Machine-learning estimates, not calculations

{"formula": "HfO2", "sg": "Pca2_1, orthorhombic", "case": "defect pair of a Re-for-Hf substitution and a Ti-for-Hf substitution", "xc": "estimated HSE06", "remark": "shallow levels aren't counted", "transition level above valence band (+1/0) [eV]": 3.58}
{"formula": "monoclinic O2Zr", "case": "defect pair of a Nb-for-Zr substitution and the Li interstitial", "xc": "ML-estimated HSE06", "binding energy (positive if they attract) (Nb_Zr(-1) + Li_i(+1) → Nb_Zr–Li_i(0)) [eV]": 0.48}
{"formula": "α-Al2O3", "sg": "R-3c, rhombohedral", "case": "defect pair of a C-for-O substitution and the Cl interstitial", "xc": "ML-estimated HSE06", "binding energy (positive if they attract) (Fermi level at mid-gap) [eV]": 2.1}
{"formula": "4H-CSi", "case": "defect pair of a B-for-C substitution and a Li-for-Si substitution", "xc": "estimated HSE06", "binding energy (positive if they attract) (B_C(-1) + Li_Si(0) → B_C–Li_Si(-1)) [eV]": 1.32}